Predictions of a model fitted to DFT (not simulated directly):

ML-r2SCAN meta-GGA run on La2MgScCoSi2C (space group P21/c) finished: largest atomic moment = 0.66 μB